Approximate values from a learned model for known or invented materials (not simulated directly):

## CdLuO(AsO4) (space group C2/c)
ML-r²SCAN + spin-orbit coupling results
linear spin-splitting coefficient of the conduction band: 0.0000 eV Å

## K2Li3P3O10 (space group C2/c)
ML-r²SCAN + spin-orbit coupling results
linear spin-splitting coefficient of the conduction band: 0.0000 eV Å

## Sr3PN7Cl24O7F6 (space group C2/m)
ML-r²SCAN + spin-orbit coupling results
linear spin-splitting coefficient of the conduction band: 0.0000 eV Å

## B12H28F4As2S4 (space group P21/m)
ML-r²SCAN + spin-orbit coupling results
linear spin-splitting coefficient of the conduction band: 0.0000 eV Å

## Ba3VBS7 (space group Pnma)
ML-r²SCAN + spin-orbit coupling results
linear spin-splitting coefficient of the conduction band: 0.0000 eV Å

## Ba10(AsO4)6S (space group P-3)
ML-r²SCAN + spin-orbit coupling results
linear spin-splitting coefficient of the conduction band: 0.0000 eV Å

## ordered Ta0.5Nb0.5ClO2 (space group Pmm2)
ML-r²SCAN + spin-orbit coupling results
linear spin-splitting coefficient of the conduction band: 0.1085 eV Å

## InAlBr2Cl (space group I4/mmm)
ML-r²SCAN + spin-orbit coupling results
linear spin-splitting coefficient of the conduction band: 0.0000 eV Å

## MoSbOF9 (space group P21/c)
ML-r²SCAN + spin-orbit coupling results
linear spin-splitting coefficient of the conduction band: 0.0000 eV Å

## Rb2TlYCl6 (space group P21/c)
ML-r²SCAN + spin-orbit coupling results
linear spin-splitting coefficient of the conduction band: 0.0000 eV Å

## ordered KBr0.5I0.5 (space group Imm2)
ML-r²SCAN + spin-orbit coupling results
linear spin-splitting coefficient of the conduction band: 0.0807 eV Å

## C14H22Br4O4 (space group P-1)
ML-r²SCAN + spin-orbit coupling results
linear spin-splitting coefficient of the conduction band: 0.0000 eV Å

## NH4Au(SCN)2 (space group C2/c)
ML-r²SCAN + spin-orbit coupling results
linear spin-splitting coefficient of the conduction band: 0.0000 eV Å

## CaGa2Sn2O8 (space group P-3c1)
ML-r²SCAN + spin-orbit coupling results
linear spin-splitting coefficient of the conduction band: 0.0000 eV Å

## Bi2TeSe2 (space group R-3m)
ML-r²SCAN + spin-orbit coupling results
linear spin-splitting coefficient of the conduction band: 0.0000 eV Å

## Ge2SiF8 (space group C2/m)
ML-r²SCAN + spin-orbit coupling results
linear spin-splitting coefficient of the conduction band: 0.0000 eV Å

## Rb2MoO3(SO3) (space group Pnma)
ML-r²SCAN + spin-orbit coupling results
linear spin-splitting coefficient of the conduction band: 0.0000 eV Å

## FrRbI2 (space group R-3m)
ML-r²SCAN + spin-orbit coupling results
linear spin-splitting coefficient of the conduction band: 0.0000 eV Å

## UH8C14O6 (space group C2/m)
ML-r²SCAN + spin-orbit coupling results
linear spin-splitting coefficient of the conduction band: 0.0000 eV Å

## Cs2TlFe4Pd2S9 (space group P-1)
ML-r²SCAN + spin-orbit coupling results
linear spin-splitting coefficient of the conduction band: 0.0000 eV Å

## BaAuF6 (space group Pca21)
ML-r²SCAN + spin-orbit coupling results
linear spin-splitting coefficient of the conduction band: 0.0691 eV Å

## RaMg2As2 (space group I4/mmm)
ML-r²SCAN + spin-orbit coupling results
linear spin-splitting coefficient of the conduction band: 0.0000 eV Å

## Rb2ZnSnTe4 (space group I-42m)
ML-r²SCAN + spin-orbit coupling results
linear spin-splitting coefficient of the conduction band: 0.1101 eV Å

## barium dihydride (space group P63/mmc)
ML-r²SCAN + spin-orbit coupling results
linear spin-splitting coefficient of the conduction band: 0.0000 eV Å

## K2BiNpO6 (space group Fm-3m)
ML-r²SCAN + spin-orbit coupling results
linear spin-splitting coefficient of the conduction band: 0.0000 eV Å

## Ca6TeSe5 (space group C2/m)
ML-r²SCAN + spin-orbit coupling results
linear spin-splitting coefficient of the conduction band: 0.0000 eV Å

## K3Na2TlCl6 (space group C2/m)
ML-r²SCAN + spin-orbit coupling results
linear spin-splitting coefficient of the conduction band: 0.0000 eV Å

## TlPbO2I (space group P21/m)
ML-r²SCAN + spin-orbit coupling results
linear spin-splitting coefficient of the conduction band: 0.0000 eV Å

## H28C9N9O6 (space group P-1)
ML-r²SCAN + spin-orbit coupling results
linear spin-splitting coefficient of the conduction band: 0.0000 eV Å

## Ac2SiBrCl (space group R-3m)
ML-r²SCAN + spin-orbit coupling results
linear spin-splitting coefficient of the conduction band: 0.0000 eV Å

## CuZnCl4 (space group C2/c)
ML-r²SCAN + spin-orbit coupling results
linear spin-splitting coefficient of the conduction band: 0.0000 eV Å

## ordered Cs0.5Rb0.5TlCl4 (space group I-4)
ML-r²SCAN + spin-orbit coupling results
linear spin-splitting coefficient of the conduction band: 0.0694 eV Å